ML-r2SCAN predicts that Cr2MnNa3S6 in No. 12 has a Young's modulus of 86 GPa.